ML estimates for known or invented materials (not first-principles results)

Calculations on a La antisite on the Sc site in La₄Sc₂O₉ [P2₁/c] with ML-DD-RSH-CAM (remark: further charges may be stable) yield a transition level below conduction band (0/-1) of 0.82 eV.